Estimated by a model fitted to DFT

Within ML-predicted r²SCAN+rVV10, F-43m AgI(110) on F-43m BAs(100) is found to have an ideal work of separation of 0.37 J m⁻².
Within ML-predicted r²SCAN+rVV10, Im-3m K(111) on Fm-3m Ir(100) is found to have an ideal work of separation of 1.68 J m⁻².
Within ML-predicted r²SCAN+rVV10, a film of HfC(100) on BaMgF4(010) (remark: this method failed a lab check: work of separation) is found to have an ideal work of separation of 0.62 J m⁻².
I-42m Ag2ZnSnS4(001) on F-43m ZnTe(100) was studied in ML-predicted r²SCAN+rVV10, where its ideal work of separation equals 0.7 J m⁻².
a film of Ti3InN(100) on CuTe(001) was studied in ML-predicted r²SCAN+rVV10, where its ideal work of separation equals 1.76 J m⁻².
Within ML-predicted r²SCAN+rVV10, R-3 La4Ti3O12(10-14) on P4/nmm SnO(001) is found to have an ideal work of separation of 0.38 J m⁻².
Within ML-predicted r²SCAN+rVV10, a film of NbP(103) on Ca4P2O(001) (remark: this method failed a lab check: work of separation) is found to have an ideal work of separation of 0.92 J m⁻².
Within ML-predicted r²SCAN+rVV10, Im-3m Cr(100) on P4/mmm NbRu(101) is found to have an ideal work of separation of 3.67 J m⁻².
Within ML-predicted r²SCAN+rVV10, a film of Gd2BiO2(101) on Ti3AlC2(0001) is found to have an ideal work of separation of 2.99 J m⁻².
Within ML-predicted r²SCAN+rVV10, Ni(111) on IrSi(011) (MnP structure) (remark: this method has passed no lab check, and failed one on pairs that react) is found to have an ideal work of separation of 3.75 J m⁻².
Within ML-predicted r²SCAN+rVV10, a film of Nb2B3(010) on Ti3SiC2(0001) is found to have an ideal work of separation of 4.4 J m⁻².
a film of AlF3(01-12) on BiGaO3(100) was studied in ML-predicted r²SCAN+rVV10, where its ideal work of separation equals 1.2 J m⁻².
I4/mmm Ba2SnO4(001) on C2/m In2Si2O7(110) was studied in ML-predicted r²SCAN+rVV10, where its ideal work of separation equals 0.76 J m⁻².
a film of PbTe(100) on TeO2(101) was studied in ML-predicted r²SCAN+rVV10, where its ideal work of separation equals 0.48 J m⁻².
Pm-3m YbIn(110) on Pnma Co2Si(100) was studied in ML-predicted r²SCAN+rVV10, where its ideal work of separation equals 3.14 J m⁻².
a film of SmSI(0001) on YSF(0001) was studied in ML-predicted r²SCAN+rVV10, where its ideal work of separation equals 0.25 J m⁻².